# Output of a DFT surrogate for known or invented materials (not calculations)

ML-r²SCAN+rVV10 with HSE06 band edges gives MoO3(100) (Pnma) grown on BAs(110) (F-43m) a valence band offset (MoO3 relative to BAs) of -2.53 eV.
ML-r²SCAN+rVV10 with HSE06 band edges predicts that HfO2(111) (Fm-3m) grown on TiCoSb(110) (F-43m) has a valence band offset (HfO2 relative to TiCoSb) of -3.18 eV.
ML-r²SCAN+rVV10 with HSE06 band edges predicts that Pnma SrH2(100) on R3m InGaZnO4(11-20) has a valence band offset (SrH2 relative to InGaZnO4) of 0.99 eV.
ML-r²SCAN+rVV10 with HSE06 band edges predicts that RuAs2(001) (Pnnm) grown on CuInSe2(101) (I-42d) has a valence band offset (RuAs2 relative to CuInSe2) of 0.24 eV.
ML-r²SCAN+rVV10 with HSE06 band edges gives Li2S(111) (Fm-3m) grown on BaO2(110) (I4/mmm) a valence band offset (Li2S relative to BaO2) of 0.43 eV.
ML-r²SCAN+rVV10 with HSE06 band edges predicts that AlN(10-10) (P6_3mc) grown on AlPO4(0001) (P3_121) has a valence band offset (AlN relative to AlPO4) of 2.18 eV.
ML-r²SCAN+rVV10 with HSE06 band edges gives FeSi(110) (P2_13) grown on ZrO2(11-1) (P2_1/c) a valence band offset (FeSi relative to ZrO2) of 2.99 eV.
ML-r²SCAN+rVV10 with HSE06 band edges gives PbS(110) (Fm-3m) grown on Na2PtO2(010) (Immm) a valence band offset (PbS relative to Na2PtO2) of 0.53 eV.
ML-r²SCAN+rVV10 with HSE06 band edges predicts that GeTe(11-20) (R3m) grown on GaP(110) (F-43m) has a valence band offset (GeTe relative to GaP) of 0.80 eV.
ML-r²SCAN+rVV10 with HSE06 band edges gives BaF2(111) (Fm-3m) grown on MgTe2O5(010) (Pbcn) a valence band offset (BaF2 relative to MgTe2O5) of -3.50 eV.
ML-r²SCAN+rVV10 with HSE06 band edges predicts that P63mc BeO(11-20) on I-42m Ag2ZnSnS4(001) has a valence band offset (BeO relative to Ag2ZnSnS4) of -3.49 eV.
ML-r²SCAN+rVV10 with HSE06 band edges predicts that Pm-3m SrTiO3(110) on 4H SiC(0001)A has a valence band offset (SrTiO3 relative to SiC) of -1.86 eV.